Estimates, from a fitted model

# ML-estimated lattice parameter [Å]; ML-estimated atomic volume Ω [Å³]; ML-estimated Debye temperature [K]; ML-estimated elastic modulus E [GPa]
Sc0.75Lu0.25AuSn (space group F-43m), 6.57 22 285 122
Rb2Ca0.05Hg0.95F4 (space group I4/mmm), 4.682 20 181 28.3
AsO (space group Fm-3m), 6.67 16.4 224 33.4
Li2TeCl6 (space group Fm-3m), 8.54 24 212 25.0
Sr2PbO2Cl2 (space group I4/mmm), 4.173 22 231 58
SrIrF6 (space group R-3m), 6.94 13.3 266 60
KMg2BBr2O3 (space group R32), 4.966 22 263 37.6
Ba3Mo0.02W1.98O9 (space group R-3c), 10.13 14.8 252 71